Estimates for ideal, clean interfaces

Within ML-estimated r2SCAN+rVV10, tetragonal ScVO4(101) covered by L12 CuAu3(100) (remark: this method failed a lab check: work of separation) is found to have a work of interfacial separation of 0.94 J m-2.

Cmcm ScSi(010) on Fddd TiSi2(001) was studied in ML-estimated r2SCAN+rVV10, where its work of interfacial separation equals 2.59 J m-2.

hexagonal ZnS(0001)A [4H polytype] covered by hexagonal Co(0001) was studied in ML-estimated r2SCAN+rVV10 (remark: this method failed a lab check: work of separation), where its work of interfacial separation equals 1.59 J m-2.

tetragonal WSi2(001) covered by tetragonal Nb4N5(001) was studied in ML-estimated r2SCAN+rVV10, where its work of interfacial separation equals 2.41 J m-2.

cubic MgAg(110) covered by MoSi2-type TaNi2(001) was studied in ML-estimated r2SCAN+rVV10, where its work of interfacial separation equals 3.13 J m-2.

Within ML-estimated r2SCAN+rVV10, Pm-3m ScRh3(110) on Pm-3m KMgH3(100) (remark: this method failed a lab check: work of separation) is found to have a work of interfacial separation of 1.05 J m-2.

cubic BeS(111)B covered by hexagonal Be(0001) was studied in ML-estimated r2SCAN+rVV10 (remark: this method failed a lab check: work of separation), where its work of interfacial separation equals 0.68 J m-2.

monoclinic Pt3Si(11-1) covered by monoclinic TaTe2(20-1) was studied in ML-estimated r2SCAN+rVV10, where its work of interfacial separation equals 1.18 J m-2.

Within ML-estimated r2SCAN+rVV10, the interface between Mo(110) and baddeleyite-structured ZrO2(−111) (remark: this method failed a lab check: a work of adhesion's change between two substrates) is found to have a work of separation (WoS) of 1.82 J m-2.

orthorhombic InOF(011) covered by tetragonal SnO2(110) was studied in ML-estimated r2SCAN+rVV10, where its work of interfacial separation equals 1.68 J m-2.

hexagonal Hf(10-10) covered by monoclinic TaS3(10-2) was studied in ML-estimated r2SCAN+rVV10, where its work of interfacial separation equals 3.36 J m-2.

Within ML-estimated r2SCAN+rVV10, fluorite CaF2(111) covered by cubic YbHg(111) (remark: this method failed a lab check: work of separation) is found to have a work of interfacial separation of 0.67 J m-2.